Properties predicted by machine learning for known or invented materials (not simulated directly):

At the ML-HSE06 with spin–orbit coupling level, InAs/In0.25Ga0.75As0.25Sb0.75 on InSb(001) (remark: this method failed a lab check) shows a CBM of the second layer relative to the first layer of 0.39 eV.